Predictions of a model fitted to DFT for possibly hypothetical materials (not first-principles results)

Within ML-r²SCAN+rVV10, Nb3S2 (I4/mmm) is found to have a reflectivity for light of wavelength 633 nm of 55 %.
Cu3FeS8 (R-3) was studied in ML-r²SCAN, where its A^U equals 0.21.
Within ML-r²SCAN with HSE06 band edges, N_Te in Cu2S3SiTeZn (Cm) (optimal growth conditions for forming the defect) (remark: further charges may be stable) is found to have a formation energy E_f of the defect with charge -1 for a Fermi level at the top of the valence band of 3.3 eV.
Within ML-r²SCAN, Ca3Hf4N3Rh4 (I4/mmm) is found to have a tensile modulus of 158 GPa.